Estimates, from a fitted model

# ML-estimated polycrystalline bulk modulus [gigapascals]
Sr2YSe2Cu2O2 70
orthorhombic AlMgLi2F7 (Imma, #74) 76
NPd2W3 346
Fe0.9Ga0.1 (Im-3m) 143
PdSr4O6 112
Cd2N6 38.6
Ge0.98Al0.02Te 36.5
Mn2Yb 67
cubic SnW2O8 (P213, #198) 74
Sc0.63Zr0.1F3.37 28.1
SrAs2O6 114
Ti4HfGe6 133
tetragonal Nd2Pd2.4Mg0.6 (P4/mbm, #127) 76
Mg0.08Al1.99Zn0.74Fe0.1728N0.0072O4 211
MoSc2O6 168
Sr2Mg0.07Ni0.93WO6 154
Be2.99Y0.01Sb1.5Bi0.5 68
Ir2CS 216
MgRu2 181
Ho3O4Cl 108
Er2Ge4N6C 120
BiGa6 49.8
Pr2Nd3B44 193
CeGe5Au 83
lead(IV) iodide (PbI4) 10.8
HoSi4Mn 123
RbErP4Zn4 56
Fe85Ge15 144
RuNiCl6 18.1
Sr0.96Ba0.04Cl2 34.4
Ir5Ni 318
cobalt phosphoselenide (CoPSe) 148